Properties predicted by machine learning for possibly hypothetical materials (not simulated directly):

Nd2Be2GeO7 (P-421m) by ML-DD-r2SCANH (remark: 4f levels left out) => estimated band gap 7.58 eV
SrNpBi2S6 (P2_1/c) by ML-r2SCAN+rVV10 => hole effective mass 2.08 m_0
CsNaLaSbO5 (C2/c) by ML-HSE06 (remark: without LO-TO splitting) => maximum zone-center phonon frequency (no LO-TO splitting) 697 cm⁻¹
SnHg3S4 (P-43m), neutral vacancy on the Sn sublattice (VSn), at the Sn-rich extreme by ML-r2SCAN+rVV10 => defect formation enthalpy ΔH_f 1.51 eV
Na19Nd11Bi8Pb2O39 (Cm) by ML-r2SCAN+rVV10 => electron effective mass m* 0.89 m_0
P63/mmc LiO(0001) on Fm-3m PbSe(111) by ML-r2SCAN+rVV10 with HSE06 band edges => valence band lineup (LiO measured from PbSe) -1.39 eV
cubic HoRh(110)/tetragonal Nb5Si3(101) interface by ML-r2SCAN+rVV10 (remark: this method failed a lab check) => separation work 3.32 J m⁻²
Sc4Rh3In (R-3m) by ML-r2SCAN => ΔE_f -0.86 eV atom⁻¹
Mn3Si8Ti48 (Pm) by ML-r2SCAN => estimated band gap 0.00 eV
Na2CdGeSe2S2 (Pmn2_1), vacancy on the Na sublattice (VNa) by ML-r2SCAN with HSE06 band edges (remark: further charges may be stable) => E(0/-1) - E_VBM 0.65 eV
Sr2Zn(PO4)2·2H2O (P-1) by ML-r2SCAN => estimated band gap 5.41 eV
Cs2K3Be3Zn2As5 (Aem2) by ML-HSE06 => estimated band gap 1.69 eV
PtTe–ML GeS interface by ML-r2SCAN+rVV10 with HSE06 band edges (remark: this method failed a lab check) => Schottky barrier height for electrons 1.56 eV
I4/mmm Gd2BiO2(001) on F-43m SiC(100) by ML-r2SCAN+rVV10 with HSE06 band edges (remark: this method failed a lab check; 4f levels left out) => Schottky barrier height for electrons 0.48 eV
IrS2 (P2_1/c) by ML-r2SCANh => estimated band gap 1.25 eV
OH7N9 (C2/c) by ML-r2SCAN+rVV10 => hole effective mass 10.4 m_0
SnMo2O8 (P-31c) by ML-r2SCAN+rVV10 (remark: without LO-TO splitting) => maximum zone-center phonon frequency (no LO-TO splitting) 1007 cm⁻¹
BL Cu2As4Te3Cl2 by ML-r2SCAN+rVV10 (remark: this method failed a lab check) => interfacial work of separation 0.331 J m⁻²
Ac2O2Te (I4/mmm), interstitial Te by ML-r2SCAN with HSE06 band edges (remark: further charges may be stable) => E(+1/0) - E_VBM 0.59 eV
amorphous silicon strontium boron oxide (Si0.85Sr0.08B0.07O1.885) by ML-r2SCAN+rVV10 (remark: a learned potential made the glass) => tensile modulus 61 GPa
Ag(110)–ML MoSi2N4 interface by ML-r2SCAN+rVV10 => ideal work of separation (unrelaxed) 0.43 J m⁻²
In0.1875Al0.625Ga0.1875N–InxGa1−xN (x = 0.1875) heterointerface, strained to AlN (0001) by ML-HSE06 + spin-orbit coupling (remark: this method failed a lab check) => valence band lineup (In0.1875Al0.625Ga0.1875N measured from In0.1875Ga0.8125N) -0.49 eV
CaCuAs (P-3m1) by ML-r2SCAN => plasma frequency 0.70 eV
Sr2Pd3Bi3 (Immm), (112) surface by ML-r2SCAN+rVV10 => WF 3.72 eV
CaLaMg6Sc3Au2 (P3m1), (11-20) surface by ML-r2SCAN => surface formation energy 0.96 J m⁻²
SrTaAsS6 (P312) by ML-r2SCAN => electron effective mass m* 0.50 m_0
interface between crystalline TaAlN2 and amorphous HfO2, with 2 O/nm² at the interface by ML-r2SCAN (remark: a learned potential made the glass; this method failed a lab check) => effective work function 4.17 eV
Ta2Ni on top of Si(110) by ML-r2SCAN => specific interface energy γ_i 0.21 J m⁻²
TaB2 on top of CdZnTe2(110) by ML-r2SCAN with HSE06 band edges (remark: this method failed a lab check) => Schottky barrier height for electrons 0.39 eV
GeSi2 (P42/ncm) by ML-r2SCAN => ε_∞ (r2SCAN) 12.6
CaSi on top of AlGaAs2(001) by ML-r2SCAN => specific interface energy γ_i -0.49 J m⁻²
AgAlSe2 (I-42d), (110) surface by ML-RPBE => RPBE ΔE_ads(*H) 0.83 eV